A fitted model's guesses.

| compound | space group | system | method | remark | result |
|---|---|---|---|---|---|
| LiNpSe₂ | R3̄m | - | ML-r2SCANh | - | static dielectric constant κ 20 |
| MoNi10B3 | Fm-3m | neutral Ni vacancy, Ni-rich | ML-DFT-r2SCAN | - | formation energy E_f 1.3 eV |
| amorphous germanium-antimony-selenium (18 at.% Ge, 40 at.% Sb and 42 at.% Se) | - | - | ML-r2SCAN with HSE06's shift | a learned potential made the glass; this method failed a lab check | predicted band gap energy by the Tauc method 0.6 eV |
| Ga₄Ti₇O₂₀ | C2/m | T = 300 K | ML-DFT-r2SCAN | - | isotopically pure lattice thermal conductivity 4 W/(m K) |
| NaBiSn₃(PO₄)₆ | R3 | (011̄2) face, from the bulk band edges | ML-DFT-r2SCAN | - | VBM depth below vacuum 8.8 eV |
| monoclinic Ni₃Sn₄(100) on a monoclinic ZrTe₃(001) substrate | - | - | ML-r2SCAN+rVV10 | this method failed a lab check | work of separation (WoS) 1.4 J/m^2 |
| a-Al₂O₃ with a crystalline W₃TaC₄ overlayer | - | - | ML-DFT-r2SCAN | a learned potential made the glass | work of separation with slabs frozen at the interface geometry 1.3 J/m^2 |
| TiGeSe | P2₁/m | (1 0 1̄) face | ML-r2SCAN+rVV10 | - | surface energy per unit area 0.7 J/m^2 |
| pyrite-type PdSb₂(100) on a bct In(001) substrate | - | - | ML-r2SCAN+rVV10 | this method failed a lab check | work of separation (WoS) 1.1 J/m^2 |
| GaAg₃ | Pm3̄m | (1 1 1) face | ML-DFT-r2SCAN | - | hydrogen adsorption energy calculated with the r²SCAN functional 0.1 eV |
| Te₃Cl₄O₆F₂ | P2₁/c | - | ML-r2SCAN0 | without LO-TO splitting | highest Γ-point phonon frequency 922 1/cm |
| a-Ti₀.₆Si₀.₄O₂ on top of InGaP₂ | - | - | ML-r2SCAN with hybrid band edges | a learned potential made the glass; this method failed a lab check | conduction band offset (CBO, Ti₀.₆Si₀.₄O₂ relative to InGaP₂) 1.3 eV |
| interface of Ga₀.₅₆₂₅In₀.₄₃₇₅As with In₀.₁₂₅Al₀.₀₆₂₅Ga₀.₈₁₂₅As on In₀.₆₂₅Al₀.₃₇₅As(001) | - | - | ML-HSE06 + SOC | this method failed a lab check | CBO (In₀.₁₂₅Al₀.₀₆₂₅Ga₀.₈₁₂₅As relative to In₀.₄₃₇₅Ga₀.₅₆₂₅As) 0.2 eV |
| CuSiTe₃ | C2/m | (0 0 1) face, from the bulk band edges | ML-DFT-HSE06 | - | VBM depth below vacuum 5.3 eV |
| a-Hf₂₆.₁Zn₄.₈Nb₃.₄O₆₅.₆ | - | - | ML-DFT-r2SCAN | a learned potential made the glass | static relative permittivity 20 |
| Li3Ba2TaN4 | C2/c | at 300 K | ML-r2SCAN+rVV10 | - | isotopically pure lattice thermal conductivity 2.0 W/(m K) |